# Properties predicted by machine learning for materials that may not exist

Re(0001) on top of Bi2O3(010) was studied in ML-r2SCAN+rVV10 with HSE06 band edges, where its n-type barrier height equals 1.08 eV.
Within ML-r2SCAN+rVV10 with HSE06 band edges, Au(001) on Bi2O3(010) (bismite structure) is found to have an n-type barrier height of 1.68 eV.